ML-r2SCAN+rVV10 gives a two-layer Cr<sub>3</sub>Se<sub>4</sub> slab (remark: this method failed a lab check) a work of separation of 0.368 J/m². ML-r²SCAN gives TcBaO<sub>3</sub> (Pnma) a hole mass of 3.7 m_e. ML-r2SCAN+rVV10 gives Al–Sr–As–Sb metallic glass (43 at.% Al, 23 at.% Sr, 7 at.% As and 27 at.% Sb) (remark: a learned potential made the glass) a Young's modulus of 49.5 GPa. ML-r2SCAN with HSE06's shift predicts that a-Sb–Te–Se (34 at.% Sb, 49 at.% Te and 17 at.% Se) (remark: a learned potential made the glass; this method failed a lab check) has an estimated Tauc gap of 0.73 eV. ML-r²SCAN predicts that the (011) surface of RbBaNbS4 (P21/m) has an ionization energy of 5.22 eV. ML-r²SCAN gives SrPd2Se4 (P21/m) an electronic permittivity of 11.8. ML-r²SCAN predicts that AlGaRh<sub>2</sub> (P-6) has a mean linear thermal expansion at 300 K of 9.7 ppm/K. ML-r²SCAN gives RhMo<sub>3</sub>Zr<sub>3</sub>N<sub>6</sub> (P-4m2) a shear modulus of 143 GPa. ML-r2SCAN+rVV10 gives PtMgBa<sub>2</sub> (R3m) a plasma frequency of 2.36 eV. ML-r2SCAN+rVV10 gives W(110) on B2O3(01−11) (trigonal boria structure) (remark: this method failed a lab check) a work of separation of 0.69 J/m². ML-r2SCAN+rVV10 gives monoclinic Al<sub>2</sub>O<sub>3</sub> (100) on an α-CdP<sub>2</sub> (100) substrate (remark: this method failed a lab check) a work of separation of 0.40 J/m². ML-r2SCAN+rVV10 predicts that HfY<sub>2</sub>ZnO<sub>6</sub> (Pna2<sub>1</sub>) has an estimated band gap of 4.21 eV. ML-r2SCAN+rVV10 gives TeP<sub>2</sub>O<sub>8</sub> (P-3m1) a hole mass of 3.15 m_e. ML-r2SCAN+rVV10 predicts that Sc<sub>2</sub>O<sub>3</sub> (110) (bixbyite structure) with a Ce (111) overlayer (remark: this method failed a lab check) has a work of separation of 1.56 J/m². ML-r2SCAN+rVV10 with HSE06 band edges predicts that the α-Mg<sub>3</sub>Sb<sub>2</sub> (0001)/monoclinic AlNbO<sub>4</sub> (001) interface, fit 2 has a valence offset (film less substrate) of 4.92 eV. ML-r²SCAN gives PaCu6Sb3S10 (Pnma) an energy of formation of -0.56 eV/atom. ML-HSE06 + spin-orbit coupling gives the junction between In<sub>x</sub>Ga<sub>1−x</sub>As (x = 0.5625) and Al<sub>x</sub>Ga<sub>1−x</sub>Sb (x = 0.6875) on a (110) InAs substrate (remark: this method failed a lab check) an electron barrier from the first layer into the second of 1.37 eV. ML-r2SCAN with HSE06 band edges gives the Pt<sub>5</sub>Ga<sub>3</sub>/O-terminated diamond (001) metal-semiconductor junction (remark: this method failed a lab check) an electron barrier of 3.03 eV. ML-r2SCAN+rVV10 with HSE06 band edges predicts that orthorhombic Cu<sub>2</sub>SnTe<sub>3</sub> (121) on a rhombohedral RbYS<sub>2</sub> (10-14) substrate (remark: this method failed a lab check) has an electron barrier of 1.49 eV. ML-r2SCAN+rVV10 predicts that rhombohedral RbNdSe<sub>2</sub> (10-11) on a cubic AgSbF<sub>6</sub> (110) substrate (remark: this method failed a lab check) has a work of separation of 0.88 J/m². ML-r²SCAN gives NaSc(CO3)2 (C2/c) a static permittivity of 8.3. ML-r²SCAN predicts that V<sub>F</sub>[0] in NH<sub>4</sub>Sb<sub>4</sub>F<sub>13</sub> (I-4) (F-rich) has a defect formation energy of 4.28 eV. ML-r2SCAN+rVV10 with HSE06 band edges gives LiGaO<sub>2</sub> (100) (β-NaFeO2 structure) with a Pt (001) overlayer an electron barrier of 2.23 eV. ML-r2SCAN with HSE06's shift predicts that amorphous La61Ga39 oxide (remark: a learned potential made the glass; this method failed a lab check) has an estimated Tauc gap of 4.79 eV.